Estimates, from a fitted model

# ML-estimated thermal conductivity [W/m·K]; ML-estimated linear thermal expansion coefficient [ppm/°C]; ML-estimated highest phonon frequency [cm⁻¹]
Na9TlS5: 1.75, 29.4, 253
MgP2Ge: 21.5, 4.3, 404
Co2O3 (space group R-3c): 18.3, 8.2, 666
Pr2Ge2O7: 2.16, 8.5, 838
Sm3Ga5Te12: 0.84, 14.4, 219
In0.38Co3Sn1.62S2: 2.05, 12.9, 402
Ba4PbTa4O15: 1.24, 10.2, 851
BiKZn: 2.11, 25.8, 171